B₁₃C₂ (0001) (R3̄m)/ZnGa₂O₄ (110) (Fd3̄m) stack
functional: ML-r²SCAN+rVV10 with HSE06 band edges
remark: this method failed a lab check
φBn: 0.7 eV